ML estimates (not simulated directly)

We ran ML-r2SCAN+rVV10 with HSE06 band edges on a film of cubic Rb2S(110) on cubic AlAs(110) and found that its VBO (film relative to the substrate) is -1.31 eV.